- amorphous Ti₂₂.₁Hf₁₀.₄La₁O₆₆.₅: ML-DFT-r2SCAN (remark: a learned potential made the glass) static dielectric constant 26
- amorphous Si63Lu19Al18 oxide: ML-DFT-r2SCAN (remark: a learned potential made the glass) static dielectric constant 6.2
- amorphous Lu59Bi41 oxide: ML-DFT-r2SCAN (remark: a learned potential made the glass) static dielectric constant 19
- amorphous zirconium-antimony-selenium (24 at.% Zr, 34 at.% Sb and 42 at.% Se): ML-DFT-r2SCAN (remark: a learned potential made the glass) static dielectric constant 28
- amorphous W36Zn26Si21Sn17 oxide: ML-DFT-r2SCAN (remark: a learned potential made the glass) static dielectric constant 10
- amorphous K₅₇.₉Si₄.₄O₃₇.₇: ML-DFT-r2SCAN (remark: a learned potential made the glass) static dielectric constant 10
- amorphous gallium-antimony-selenium-sulfur (16 at.% Ga, 27 at.% Sb, 40 at.% Se and 17 at.% S): ML-DFT-r2SCAN (remark: a learned potential made the glass) static dielectric constant 22
- amorphous Sb29Ga25Te19Se27: ML-DFT-r2SCAN (remark: a learned potential made the glass) static dielectric constant 24
- amorphous Zn₂₃.₇Si₁₀.₇W₅.₁O₆₀.₅: ML-DFT-r2SCAN (remark: a learned potential made the glass) static dielectric constant 10
- amorphous Sb84Bi16 oxide: ML-DFT-r2SCAN (remark: a learned potential made the glass) static dielectric constant 18
- amorphous Y₁₆.₄Ge₁₁.₉W₅.₈O₆₅.₉: ML-DFT-r2SCAN (remark: a learned potential made the glass) static dielectric constant 13
- amorphous In₁₂.₉Sr₁₀W₉Sn₃.₉O₆₄.₂: ML-DFT-r2SCAN (remark: a learned potential made the glass) static dielectric constant 14